Machine-learning estimates, not calculations

| Crystal | Symmetry | Case | Functional | Result |
|---|---|---|---|---|
| α-Al2O3 | - | Ca_Al-Si_O complex | estimated HSE06 | binding energy with pair and constituents neutral 3.35 eV |
| monoclinic ZrO2 | P21/c | Cl on O's site next to interstitial Be | ML-HSE06 | binding energy associated with Cl_O(+3) + Be_i(+2) → Cl_O–Be_i(+5) -0.76 eV |
| diamond cubic Si | Fd-3m | Mn at an interstitial site and the Si interstitial side by side | ML-estimated HSE06 | fixed-charge binding energy for Mn_i(+1) + Si_i(0) → Mn_i–Si_i(+1) 2.3 eV |
| β-Si3N4 | - | B on Si's site next to Zr on Si's site | estimated HSE06 | energy lowering upon pairing, B_Si(-1) + Zr_Si(-2) → B_Si–Zr_Si(-3) -0.56 eV |
| 3C-SiC | - | Ga on Si's site next to O on C's site | ML-HSE06 | association energy for Ga_Si(-1) + O_C(+2) → Ga_Si–O_C(+1) 1.81 eV |
| monoclinic HfO2 | - | interstitial Ni atom paired with the Br_O substitutional defect at nearest-neighbour distance | surrogate HSE06 | reaction energy gain for Br_O(-1) + Ni_i(-2) → Br_O–Ni_i(-3) 0.63 eV |
| bixbyite In2O3 | - | nearest-neighbour configuration of interstitial O and one Ca atom in place of a host In atom | ML-HSE06 | stabilization energy of the pair in Ca_In(-1) + O_i(0) → Ca_In–O_i(-1) 0.46 eV |
| wurtzite ZnO | P63mc | pair made of a vanadium interstitial and a Li interstitial | ML-predicted HSE06 | binding energy Eb for Fermi energy at the valence band edge (energy released on pairing) -1.19 eV |
| tetragonal SrTiO3 | - | vacancy on the O sublattice immediately neighbouring B at a site normally held by Ti | ML-predicted HSE06 | binding energy of the neutral pair 3.38 eV |
| rock-salt MgO | - | Zn_Mg substitution beside Te replacing an O atom | surrogate HSE06 | binding energy (positive if they attract) (between neutral defects) 0.79 eV |
| HfZrO4 | Pc | nearest-neighbor pair of a vacancy on the zirconium site and indium replacing a zirconium atom, an ordered alloy | ML-HSE06 | pair binding energy (In_Zr(-1) + v_Zr(-2) → In_Zr–v_Zr(-3)) 0.09 eV |
| wurtzite GaN | - | 1NN complex of a vacancy on the N sublattice with S at a site normally held by N | ML-HSE06 | binding energy for S_N(+1) + v_N(+1) → S_N–v_N(+2) -0.25 eV |
| diamond | - | nearest-neighbor pair of an extra, interstitial O atom and substitutional Co on the C sublattice | ML-estimated HSE06 | binding energy of the neutral pair 2.13 eV |
| wurtzite AlN | - | Te at a site normally held by N and a single Al vacancy on neighbouring sites | ML-predicted HSE06 | association energy for Te_N(+1) + v_Al(-3) → Te_N–v_Al(-2) 4 eV |